All results below come from a machine-learned surrogate that estimates what the named method would give; none is a calculation or measurement. Some random noise has been added.

The predicted neutral-state binding energy for a single Zn vacancy immediately neighbouring one P atom in place of a host Te atom in ZnTe (F-43m), using ML-estimated HSE06, is about -0.1 eV.
For a system consisting of an extra vanadium atom between lattice sites with Se on the O sublattice as its nearest neighbour in α-Al2O3 (remark: all defects neutral), the ML-estimated HSE06 pair binding energy is -0.28 eV.
At the ML-estimated HSE06 level, the association energy (energy released on pairing, with all species neutral) for a complex of an extra Ag atom between lattice sites and a single Sc interstitial at nearest-neighbour separation in GaP is 0.7 eV.
The ML-estimated HSE06 data give the binding energy (energy released when two neutral defects form a neutral pair) for a defect pair in ZrSiO4 (I41/amd) with interstitial Cr next to the Ti interstitial as 0.97 eV.
We consider an interstitial Cu atom directly beside the Nb_i defect in bixbyite Sc2O3, for which the ML-estimated HSE06 complex binding energy (sum of the two neutral formation energies minus that of the neutral pair) is 0.68 eV.
Next is one Zn atom in place of a host Sc atom and B at an interstitial site on neighbouring sites in Sc2O3 (Ia-3) (remark: all defects neutral), where ML-estimated HSE06 puts the defect-pair binding energy at 5.3 eV.
For reference, the ML-estimated HSE06 pair binding energy (energy of the isolated neutral defects minus that of the neutral pair) for Zn at an interstitial site in the first coordination shell of the Se_S substitutional defect in WS2 (P63/mmc) is 0.43 eV.
ML-estimated HSE06 predicts the defect binding energy (pair and separate parts all uncharged, positive means bound) for an extra H atom between lattice sites with the Ca-on-Ce substitution as its nearest neighbour in CeO2 to be about 3.5 eV.
The association energy (energy released on pairing, with all species neutral) for In2O3 containing Hf at an interstitial site and a single O vacancy as nearest neighbours, according to ML-estimated HSE06, is -0.16 eV.
Turning to the first-neighbour pair formed by Co at an interstitial site and Cu at a site normally held by Ge in rutile GeO2, the ML-estimated HSE06 pair binding strength (energy by which the neutral pair lies below its separate neutral constituents) amounts to 4.46 eV.
This section concerns the first-neighbour pair formed by Li at an interstitial site and a vacancy left by a missing Ce atom in CeO2 (Fm-3m), whose binding energy (neutral pair relative to its separate neutral parts, positive if bound) in ML-estimated HSE06 is 4.9 eV.
